Machine-learning estimates, not calculations

compound, theory, remark, result
AlInN2(100) [Pmc21] [wurtzite (11-20)] covered by Y4C5(100) [Pbam], ML-r2SCAN+rVV10, this method failed a lab check: work of separation, work of separation per unit area 1.91 J/m2
P4/mmm CuAu(101) on P42/mnm NiF2(101), ML-r2SCAN+rVV10, this method failed a lab check: work of separation, work of separation per unit area 1.03 J/m2
Sb2Te2Se(0001) [R-3m] covered by Ga2O3(0001) [R-3c], ML-r2SCAN+rVV10, -, work of separation per unit area 0.41 J/m2
V(110) [Im-3m] covered by Ti3InN(100) [Pm-3m], ML-r2SCAN+rVV10, -, work of separation per unit area 4.49 J/m2
ZrO2(101) [P42/nmc] covered by Sb2Te(0001) [P-3m1], ML-r2SCAN+rVV10, this method failed a lab check: work of separation, work of separation per unit area 0.35 J/m2
Ba4Sb2O(101) [I4/mmm] covered by Nb(100) [Im-3m], ML-r2SCAN+rVV10, this method failed a lab check: work of separation, work of separation per unit area 1.32 J/m2
Mo2C(010) [Pbcn] covered by Ru2Si(010) [Pnma], ML-r2SCAN+rVV10, -, work of separation per unit area 4.54 J/m2
PdGa(100) [P213] covered by AuZn(100) [Pm-3m], ML-r2SCAN+rVV10, -, work of separation per unit area 2.36 J/m2
Bi2OS2(001) [P4/nmm] covered by Ru2B3(10-12) [P63/mmc], ML-r2SCAN+rVV10, this method failed a lab check: work of separation, work of separation per unit area 1.45 J/m2
P-62m TaN(11-20) on Pm-3m RuAl(100), ML-r2SCAN+rVV10, -, work of separation per unit area 4.77 J/m2
BaMoO4(001) [I41/a] covered by TiRu(100) [Pm-3m], ML-r2SCAN+rVV10, this method failed a lab check: work of separation, work of separation per unit area 2.34 J/m2
Fm-3m Co(111) on R-3m RbDyS2(10-14), ML-r2SCAN+rVV10, this method failed a lab check: work of separation, work of separation per unit area 1.58 J/m2
P4/mmm NbRu(101) on F-43m YNiBi(100), ML-r2SCAN+rVV10, this method failed a lab check: work of separation, work of separation per unit area 2.88 J/m2
Ba3MgNb2O9(0001) [P-3m1] covered by Ti2GaN(0001) [P63/mmc], ML-r2SCAN+rVV10, this method failed a lab check: work of separation, work of separation per unit area 1.9 J/m2
Tc(0001) [P63/mmc] covered by Ni3S2(10-11) [R32], ML-r2SCAN+rVV10, -, work of separation per unit area 2.96 J/m2
P42/mnm V8N(110) on Pm-3m BaSnO3(100), ML-r2SCAN+rVV10, this method failed a lab check: work of separation, work of separation per unit area 3.55 J/m2
CuTe(001) [Pmmn] covered by MoO2(101) [P42/mnm], ML-r2SCAN+rVV10, -, work of separation per unit area 0.6 J/m2
CoAl(110) on Ta2C(01−11) (anti-CdI2 structure), ML-r2SCAN+rVV10, "this method has passed no lab check, and failed one on pairs that react", interface separation energy 3.77 J/m2
Fd-3m MgSc2S4(110) on Fm-3m GeTe(110), ML-r2SCAN+rVV10, -, work of separation per unit area 0.53 J/m2
C(100) [Fd-3m] covered by MgCu2(100) [Fd-3m], ML-r2SCAN+rVV10, this method failed a lab check: work of separation, work of separation per unit area 3.03 J/m2
MnPd(101) [P4/mmm] covered by ThN(100) [Fm-3m], ML-r2SCAN+rVV10, -, work of separation per unit area 2.38 J/m2
Pm-3m ScAl3(111) on Fm-3m NaBr(100), ML-r2SCAN+rVV10, this method failed a lab check: work of separation, work of separation per unit area 0.32 J/m2
BaZrO3(100) [Pm-3m] covered by Pt2Si(100) [I4/mmm], ML-r2SCAN+rVV10, this method failed a lab check: work of separation, work of separation per unit area 1.2 J/m2
PbS(100) [Fm-3m] covered by RuSi(100) [P213], ML-r2SCAN+rVV10, -, work of separation per unit area 1.38 J/m2
La2GeI2(0001) [R-3m] covered by Sr2NBr(10-14) [R-3m], ML-r2SCAN+rVV10, -, work of separation per unit area 0.36 J/m2
CeO2(111) [Fm-3m] covered by TaN(10-10) [P-6m2], ML-r2SCAN+rVV10, this method failed a lab check: work of separation, work of separation per unit area 1.3 J/m2
CuAu(001) [P4/mmm] covered by TaC(100) [Fm-3m], ML-r2SCAN+rVV10, -, work of separation per unit area 2.95 J/m2
YCuS2(101) [Pnma] covered by Cu(111) [Fm-3m], ML-r2SCAN+rVV10, this method failed a lab check: work of separation, work of separation per unit area 1.32 J/m2
Pm-3m MgPd(100) on Fm-3m Ca(100), ML-r2SCAN+rVV10, -, work of separation per unit area 2.51 J/m2
HfS3(001) [P21/m] covered by Te(10-10) [P3121], ML-r2SCAN+rVV10, -, work of separation per unit area 0.26 J/m2
RbGeI3(110) [Pm-3m] covered by MnBi(10-10) [P63/mmc], ML-r2SCAN+rVV10, this method failed a lab check: work of separation, work of separation per unit area 0.47 J/m2
Sb2Te3(0001) [R-3m] covered by MgSiN2(010) [Pna21], ML-r2SCAN+rVV10, -, work of separation per unit area 0.4 J/m2